Estimates for ideal, clean interfaces

Crystal; Method; Ideal work of separation [J/m^2]
anti-ThCr2Si2-type La₂BiO₂(103) deposited on B2 PrCd(110); surrogate r2SCAN+rVV10; 1.35